According to ML-r2SCAN, Li8Hg2Sn [R-3m] has a longitudinal acoustic velocity of 3.2 km s⁻¹.
At the ML-r2SCAN level, CoN [Pnma] shows a d ln M/d ln V of 5.7.
According to ML-r2SCAN, CaMg2Zn3 [P63/mmc] has a product of resistivity and mean free path of 14 ×10⁻¹⁶ Ω m².
At the ML-r2SCAN+rVV10 with HSE06 band edges level, tetragonal AgYTe2 (001) contacted by cubic Ir (100) (remark: this method failed a lab check) shows a p-type barrier height of 0.8 eV.
According to ML-r2SCAN+U, Rb3TiF6 [P-1] (at 300 kelvin) has a volumetric heat capacity at constant volume of 2.0 MJ/(m³ K).
At the ML-r2SCAN level, GeCoZn2F8 [P-1] shows an estimated aV (lowest direct gap) of 0.3 eV.
At the ML-r2SCAN+U level, ZnFeGe2O6 [C2/c] shows a highest lattice vibrational frequency of 869 1/cm.
At the ML-r2SCAN+rVV10 level, K6BaS4 [P63mc] shows a constant-volume specific heat capacity at 298 K of 0.53 J g⁻¹ K⁻¹.
According to ML-r2SCAN, BaCaAl3 [I4mm] has a R at λ = 633 nm of 55 %.
According to ML-r2SCAN, SrCa2Au [Pnma] has an interband contribution to ε2 at 1.5 eV of 13.
At the ML-r2SCAN+U level, FeSbO3 [P21/c] (at 300 K) shows a median relaxation time τ of the heat carriers of 14 ps.
According to ML-r2SCAN, CaSc2F8 [C2] has a highest thickness-shear piezoelectric coupling K² of 5 %.